According to ML-r2SCAN, the Mg2RhIn3 (0 0 1) surface in #51 has a specific surface energy of 0.68 J/m².

According to ML-r2SCAN, Au as a dilute alloying solute in Zr in #194 has a dissolution energy from the elemental solute of -0.70 eV.

According to ML-r2SCAN, CaLi2P4O12 in P4/nbm has a modulus of rigidity of 47.8 GPa.

At the ML-r2SCAN+rVV10 level, BaScRhSb2 in #119 shows a predicted energy gap of 0.00 eV.